Machine-learning estimates, not calculations

compound	theory	remark	work of separation per unit area [J m⁻²]
P6$_3$/mmc Tb (0001) grown on P6$_3$/mmc Ti$_3$SiC$_2$ (10$\bar{1}$2)	surrogate r²SCAN+rVV10	-	3.34
Pm$\bar{3}$m RuAl (100) grown on R$\bar{3}$m CuAlO$_2$ (01$\bar{1}$2)	surrogate r²SCAN+rVV10	this method failed a lab check: work of separation	2.04
Fm$\bar{3}$m TbTe (100) grown on Fm$\bar{3}$m Ir (111)	surrogate r²SCAN+rVV10	-	2.77
P6$_3$/mcm Hf$_5$Ge$_3$ (0001) grown on P6$_3$/mmc V$_2$AlC (0001)	surrogate r²SCAN+rVV10	-	4.33
Fm$\bar{3}$m Co$_2$MnGe (111) grown on P6$_3$/mmc ScAl$_3$C$_3$ (0001)	surrogate r²SCAN+rVV10	this method failed a lab check: work of separation	3.49
Cmcm TaB (010) grown on Fd$\bar{3}$m ZnAl$_2$S$_4$ (100)	surrogate r²SCAN+rVV10	this method failed a lab check: work of separation	2.72
Fm$\bar{3}$m La (100) grown on P4/mmm Sr$_2$Nb$_5$O$_9$ (001)	surrogate r²SCAN+rVV10	-	1.98
R$\bar{3}$m RbLuS$_2$ (0001) grown on P$\bar{3}$m1 Er$_2$O$_2$Se (0001)	surrogate r²SCAN+rVV10	-	0.27
P$\bar{3}$m1 PtSe$_2$ (0001) grown on P$\bar{3}$m1 Sc$_2$C (0001)	surrogate r²SCAN+rVV10	-	2.38
Pm$\bar{3}$m NdHg (110) grown on I$\bar{4}$2d CuInS$_2$ (110)	surrogate r²SCAN+rVV10	this method failed a lab check: work of separation	1.97
Fm$\bar{3}$m ScSe (100) grown on I4/mcm Zr$_2$Ni (110)	surrogate r²SCAN+rVV10	-	1.88
C2/m Nb$_6$C$_5$ (11$\bar{1}$) grown on P$\bar{6}$m2 NbN (10$\bar{1}$2)	surrogate r²SCAN+rVV10	-	3.73
Pnma Cr$_3$C$_2$ (001) grown on Pbcn Rh$_2$O$_3$ (001)	surrogate r²SCAN+rVV10	this method failed a lab check: work of separation	4.36
Pm$\bar{3}$m SrHg (100) grown on Fm$\bar{3}$m Co$_2$MnAl (100)	surrogate r²SCAN+rVV10	-	2.63
Fm-3m NiSi2(110) on R-3 TiNb3O6(10-11)	surrogate r²SCAN+rVV10	this method failed a lab check: work of separation	1.19
P63/mmc NiAs(10-10) on C2/m NbTe2(20-1)	surrogate r²SCAN+rVV10	-	0.47